Estimates for ideal, clean interfaces

* Im-3m Mo(111) on P6/mmm YB2(11-20): ML-r2SCAN+rVV10 work of separation (WoS) 3.7 J/m2
* Fm-3m ThN(100) on Fm-3m MnS(100): ML-r2SCAN+rVV10 (remark: this method failed a lab check: work of separation) work of separation (WoS) 1.9 J/m2
* Ga(111)/MgPd(100) interface: ML-r2SCAN+rVV10 work of separation (WoS) 3 J/m2
* Bi2Ir2O7(111)/LaOF(101) interface: ML-r2SCAN+rVV10 (remark: this method failed a lab check: work of separation) work of separation (WoS) 1 J/m2
* P-3m1 La2O3(01-11) on R-3 ZnSnF6(01-12): ML-r2SCAN+rVV10 work of separation (WoS) 0.9 J/m2
* OsO2(101) covered by Pt(001): ML-r2SCAN+rVV10 (remark: this method has passed no lab check, and failed one on pairs that react) interfacial cleavage energy 2.4 J/m2
* δ-NbN(100)/V3Sn(100) interface: ML-r2SCAN+rVV10 work of separation (WoS) 3.2 J/m2
* ScSi(010)/YOF(0001) interface: ML-r2SCAN+rVV10 (remark: this method failed a lab check: work of separation) work of separation (WoS) 0.7 J/m2